Surrogate-model predictions

When substitutional carbon on the oxygen site neighboring substitutional molybdenum on the gallium site in beta-Ga₂O₃ is calculated with ML-hybrid DFT (HSE06) (remark: shallow levels aren't counted), the transition level below conduction band (+2/+1) is 2.09 eV.

We ran ML-hybrid DFT (HSE06) on substitutional phosphorus on the selenium site neighboring substitutional phosphorus on the selenium site in 2H-WSe₂ (remark: shallow levels aren't counted) and found that its transition level above valence band (0/-1) is 0.47 eV.

When substitutional nitrogen on the phosphorus site neighboring the chromium interstitial in zinc-blende InP is calculated with ML-hybrid DFT (HSE06), the binding energy (positive if they attract) (N_P(0) + Cr_i(+1) → N_P–Cr_i(+1)) is 0.26 eV.

When W migration by the interstitial mechanism in ZrO2 (P21/c) (monoclinic, charge 0) is calculated with estimated hybrid DFT (HSE06), the migration barrier is 2.77 eV.

When substitutional barium on the hafnium site neighboring the oxygen self-interstitial in monoclinic HfO₂ is calculated with ML-predicted hybrid DFT (HSE06), the binding energy (positive if they attract) (Ba_Hf(-2) + O_i(-2) → Ba_Hf–O_i(-4)) is 0.04 eV.

We ran surrogate DFT (r2SCAN) on tellurium interstitial migration in ordered crystalline InGaZnO₄ (+6 charge state) and found that its migration barrier is 2.41 eV.

When Ti on Si's site next to Zn on Si's site in beta-Si3N4 (P63/m) is calculated with ML-predicted hybrid DFT (HSE06), the binding energy (positive if they attract) (between neutral defects) is 0.35 eV.

We ran ML-predicted hybrid DFT (HSE06) on the copper interstitial neighboring the potassium interstitial in rhombohedral perovskite LaAlO₃ and found that its binding energy (positive if they attract) (Cu_i(-1) + K_i(+1) → Cu_i–K_i(0)) is 0.54 eV.

When Cd on Ca's site next to interstitial H in CaF2 (Fm-3m) is calculated with estimated hybrid DFT (HSE06) (remark: shallow levels aren't counted), the transition level above valence band (+1/-1) is 5.88 eV.

When Mo migration by the interstitial mechanism in SiC (F-43m) (3C, charge +3) is calculated with ML-DFT (r2SCAN), the migration barrier is 2.75 eV.

When the iron interstitial neighboring the nickel interstitial in rutile TiO₂ is calculated with surrogate hybrid DFT (HSE06) (remark: shallow levels aren't counted), the transition level below conduction band (+2/+1) is 0.68 eV.

When a boron antisite on the nitrogen site neighboring the copper interstitial in c-BN is calculated with ML-estimated hybrid DFT (HSE06), the binding energy (positive if they attract) (between neutral defects) is 4.67 eV.

When substitutional magnesium on the silicon site neighboring the carbon interstitial in sinoite (Si₂N₂O) is calculated with ML-predicted hybrid DFT (HSE06), the binding energy (positive if they attract) (Fermi level at the conduction band's bottom) is -1.83 eV.

When substitutional lithium on the aluminum site neighboring the beryllium interstitial in alpha-Al₂O₃ (R-3c) is calculated with ML-predicted hybrid DFT (HSE06) (remark: shallow levels aren't counted), the transition level above valence band (+2/+1) is 0.31 eV.

When substitutional silver on the scandium site neighboring substitutional rhenium on the scandium site in cubic Sc₂O₃ is calculated with ML-estimated hybrid DFT (HSE06), the binding energy (positive if they attract) (Fermi level at mid-gap) is 1.29 eV.

We ran ML-hybrid DFT (HSE06) on V_Zn-mediated Sn_Zn diffusion in zinc-blende ZnTe (neutral) and found that its migration barrier is 1.53 eV.